Machine-learning estimates, not calculations

We ran ML-r2SCAN+rVV10 on Pm-3m YAg(100) on Cmcm Pd3Te2(010) and found that its work of separation is 3.47 J/m².